Crystal	Symmetry	Method	Reflectance at a wavelength of 450 nm [%]
Rh2Ti2Sr3	C2/m	ML-r2SCAN meta-GGA	45.8